compound & theory & remark & energy of formation [eV per atom] \\
\hline
non-crystalline HfO$_{2}$–ZrO$_{2}$–SiO$_{2}$ (50 mol% HfO$_{2}$, 30 mol% ZrO$_{2}$, 20 mol% SiO$_{2}$) & ML-r²SCAN+rVV10 & a learned potential made the glass & -3.54 \\
non-crystalline Hf$_{0.69}$Al$_{0.2}$Ta$_{0.11}$O$_{0.84}$N$_{0.74}$ & ML-r²SCAN+rVV10 & a learned potential made the glass & -2.60 \\
non-crystalline SiO$_{2}$–WO$_{3}$ (77 mol% SiO$_{2}$, 23 mol% WO$_{3}$) & ML-r²SCAN+rVV10 & a learned potential made the glass & -2.72 \\
non-crystalline (La$_{2}$O$_{3}$)$_{0.344}$(ZrO$_{2}$)$_{0.4}$(Nb$_{2}$O$_{5}$)$_{0.144}$(Ta$_{2}$O$_{5}$)$_{0.112}$ & ML-r²SCAN+rVV10 & a learned potential made the glass & -3.51 \\